compound  theory  VBO (CsO relative to Cu₂GeS₃) [eV]
Immm CsO(011) on Cc Cu2GeS3(010)  ML-r²SCAN+rVV10 with HSE06 band edges  0.2